Machine-learning estimates, not calculations

ML-predicted r2SCAN+rVV10 predicts that C2/m Nb2Se(001) on Pm-3m TmMg(100) has a work of separation of 2.2 J/m².
ML-predicted r2SCAN+rVV10 predicts that tetragonal SrGa4(103) deposited on B2 PrHg(100) has a work of separation of 2 J/m².
ML-predicted r2SCAN+rVV10 predicts that NaCl-type TbAs(100) deposited on monoclinic Al2O3(100) (remark: this method failed a lab check: work of separation) has a work of separation of 0.5 J/m².
ML-predicted r2SCAN+rVV10 predicts that monoclinic TaSe3(10-2) deposited on NaCl-type KI(110) (remark: this method failed a lab check: work of separation) has a work of separation of 0.2 J/m².
ML-predicted r2SCAN+rVV10 predicts that Nb(110) on B-ended ReB2(0001) (rhenium diboride structure) (remark: this method has passed no lab check, and failed one on pairs that react) has a work of separation of 4.8 J/m².
ML-predicted r2SCAN+rVV10 predicts that R-3m PtCoO2(01-12) on I4/m Ti5Se4(110) has a work of separation of 1.8 J/m².
ML-predicted r2SCAN+rVV10 predicts that pyrite-type PdAs2(100) deposited on TiO2(100) [P42/mnm] (remark: this method failed a lab check: work of separation) has a work of separation of 0.4 J/m².
ML-predicted r2SCAN+rVV10 gives hexagonal Zr5Ge3(0001) deposited on hexagonal Ta4AlC3(0001) a work of separation of 4 J/m².
ML-predicted r2SCAN+rVV10 predicts that L12 VRh3(100) deposited on hexagonal ZrNi3(0001) has a work of separation of 4.7 J/m².
ML-predicted r2SCAN+rVV10 gives cubic RuAl(100) deposited on tetragonal V8N(100) a work of separation of 7 J/m².
ML-predicted r2SCAN+rVV10 gives monoclinic NbSe3(001) deposited on half-Heusler ZrCoBi(110) (remark: this method failed a lab check: work of separation) a work of separation of 1.4 J/m².
ML-predicted r2SCAN+rVV10 predicts that γ-Ni(100) deposited on orthorhombic BaCl2(001) (remark: this method failed a lab check: work of separation) has a work of separation of 0.7 J/m².
ML-predicted r2SCAN+rVV10 gives orthorhombic HfSi(001) deposited on orthorhombic Ni2Si(100) a work of separation of 4.1 J/m².
ML-predicted r2SCAN+rVV10 predicts that cubic LaH2(111) deposited on trigonal Ti6O(10-10) has a work of separation of 2.2 J/m².
ML-predicted r2SCAN+rVV10 gives orthorhombic Ti3B4(001) deposited on MAX-phase Ti2GaN(0001) a work of separation of 3.6 J/m².
ML-predicted r2SCAN+rVV10 predicts that tetragonal Ti5Te4(110) deposited on monoclinic HfSe3(001) (remark: this method failed a lab check: work of separation) has a work of separation of 0.7 J/m².
ML-predicted r2SCAN+rVV10 gives orthorhombic FeAl6(001) deposited on orthorhombic AlGaN2(010) [wurtzite (10-10)] (remark: this method failed a lab check: work of separation) a work of separation of 2.3 J/m².
ML-predicted r2SCAN+rVV10 predicts that trirutile MgSb2O6(001) deposited on orthorhombic ScAlN2(010) [wurtzite (10-10)] has a work of separation of 2.6 J/m².
ML-predicted r2SCAN+rVV10 predicts that trigonal SnS2(0001) deposited on tetragonal PbF4(001) has a work of separation of 0.2 J/m².
ML-predicted r2SCAN+rVV10 gives R-3m Y2C(0001) on I-42d CuBSe2(110) (remark: this method failed a lab check: work of separation) a work of separation of 1.9 J/m².
ML-predicted r2SCAN+rVV10 predicts that tetragonal RbAgO(110) deposited on rhombohedral NaTmS2(10-14) has a work of separation of 0.6 J/m².
ML-predicted r2SCAN+rVV10 gives Pnma TiSi(210) on I41/amd CaCrO4(110) (remark: this method failed a lab check: work of separation) a work of separation of 1.1 J/m².
ML-predicted r2SCAN+rVV10 predicts that Pm-3m PdCu3(100) on P-6m2 WC(10-11) has a work of separation of 3.8 J/m².
ML-predicted r2SCAN+rVV10 gives stannite-type Cu2CdGeTe4(001) deposited on B1 LiF(100) a work of separation of 0.2 J/m².